Surrogate-model predictions for known or invented materials (not calculations)

When NiGa2Au (space group No. 123) is calculated with ML-DFT-r2SCAN, the shear modulus is 25.8 GPa.